Ni and Ti on each other's sites in NiTi2O4 (I41/a) (charge: 0) was studied in ML-r²SCAN+U, where its formation energy of a close antisite pair equals 0.90 eV.